Surrogate-model predictions

formula; method; remark; W_sep [J/m^2]
Pm-3m TbZn(110)/Cmcm VB(010) junction; ML-estimated r2SCAN+rVV10; -; 3.74
Pmmn CuTe(001)/I4/mmm CaO2(001) junction; ML-estimated r2SCAN+rVV10; this method failed a lab check: work of separation; 0.33
Cmcm Pd3S(110)/Im-3m Nb(100) junction; ML-estimated r2SCAN+rVV10; -; 4.74
Im-3m Nb(110)/P2_13 RuSi(100) junction; ML-estimated r2SCAN+rVV10; this method failed a lab check: work of separation; 4.74
I4/mmm HfH2(101)/Pbca ZnAs(001) junction; ML-estimated r2SCAN+rVV10; this method failed a lab check: work of separation; 1.54
P6_3/mmc Ti2AlC(0001)/Pm-3m YMg(100) junction; ML-estimated r2SCAN+rVV10; -; 2.69
Fm-3m Al(111)/Im-3m Nb(100) junction; ML-estimated r2SCAN+rVV10; -; 3.5
P2_1/c Sr2B2O5(101)/Cmc2_1 Gd3GaO6(110) junction; ML-estimated r2SCAN+rVV10; -; 1.51
Pnma BeAl2O4(010)/P2_1/c NdPO4(010) junction; ML-estimated r2SCAN+rVV10; -; 1.12
Imma MgB7(011)/Fm-3m PbSe(110) junction; ML-estimated r2SCAN+rVV10; -; 1.4
Pm-3m RuAl(110)/Pm-3m YB6(110) junction; ML-estimated r2SCAN+rVV10; -; 4.04
Ca(001) on top of YB2(10−11) (aluminium diboride structure); ML-estimated r2SCAN+rVV10; this method has passed no lab check, and failed one on pairs that react; 1.71